Approximate values from a learned model for known or invented materials (not calculations):

When HgV$_2$Te$_4$ (C2/m, monoclinic) is calculated with ML-DFT-HSE06, the predicted band gap is 0.0 eV.
We ran ML-DFT-HSE06 on Hf24Mo7CO64 (P-42m) and found that its predicted band gap is 1.9 eV.
When IrSF (C2/m) is calculated with ML-DFT-HSE06, the predicted band gap is 2.2 eV.
We ran ML-DFT-HSE06 on AgCrTaO$_6$ (P4$_2$nm, tetragonal) and found that its predicted band gap is 1.1 eV.
We ran ML-DFT-HSE06 on LaInBr$_4$ (R$\bar{3}$m, rhombohedral) and found that its predicted band gap is 3.5 eV.
We ran ML-DFT-HSE06 on KTiNbF$_7$ (P$\bar{1}$, triclinic) and found that its predicted band gap is 2.1 eV.
When Ti$_2$Ru$_5$As (R3, rhombohedral) is calculated with ML-DFT-HSE06, the predicted band gap is 0.0 eV.
When Li2Si3Ge9C4 (P-1) is calculated with ML-DFT-HSE06, the predicted band gap is 0.9 eV.
When KTlHfTe$_3$ (P2$_1$/m, monoclinic) is calculated with ML-GW (G0W0@r²SCAN), the predicted band gap is 1.3 eV.
We ran ML-DFT-HSE06 on Cs3TlRu2O8 (P-3m1) and found that its predicted band gap is 2.3 eV.
When KCu$_2$PSe$_4$ (P6$_3$mc, hexagonal) is calculated with ML-DFT-HSE06, the predicted band gap is 1.8 eV.
When Ba$_6$Zn$_7$F$_{26}$ (C2/m, monoclinic) is calculated with ML-DFT-HSE06, the predicted band gap is 7.1 eV.